Surrogate-model predictions

{"compound": "B₁₃C₂(011̄2) (R3̄m)/Ra(110) (Im3̄m) stack", "method": "estimated r2SCAN+rVV10", "work per unit area to separate the interface into two free surfaces [J/m²]": 2.25}
{"compound": "La(111)/WO₂(100) (tugarinovite type) interface", "method": "estimated r2SCAN+rVV10", "remark": "this method has passed no lab check, and failed one on pairs that react", "reversible work per unit area to separate the interface into two free surfaces [J/m²]": 2.24}
{"compound": "Ag(100) (Fm3̄m)/NbO(110) (Pm3̄m) stack", "method": "estimated r2SCAN+rVV10", "work per unit area to separate the interface into two free surfaces [J/m²]": 1.4}
{"compound": "CsH(110) (Fm3̄m)/ZnF₂(100) (P4₂/mnm) stack", "method": "estimated r2SCAN+rVV10", "work per unit area to separate the interface into two free surfaces [J/m²]": 1.31}
{"compound": "P63/mcm Hf5Si3(0001) on Fm-3m NdS(100)", "method": "estimated r2SCAN+rVV10", "work per unit area to separate the interface into two free surfaces [J/m²]": 1.88}
{"compound": "Fe(100) (Im3̄m)/InGaP₂(100) (P4̄m2) [zincblende (110)] stack", "method": "estimated r2SCAN+rVV10", "remark": "this method failed a lab check: work of separation", "work per unit area to separate the interface into two free surfaces [J/m²]": 2.8}
{"compound": "BaTe₂(112) (I4/mcm)/CuBr(110) (F4̄3m) stack", "method": "estimated r2SCAN+rVV10", "work per unit area to separate the interface into two free surfaces [J/m²]": 0.64}
{"compound": "YPt₃(100) (Pm3̄m)/HfSe₃(001) (P2₁/m) stack", "method": "estimated r2SCAN+rVV10", "remark": "this method failed a lab check: work of separation", "work per unit area to separate the interface into two free surfaces [J/m²]": 1.5}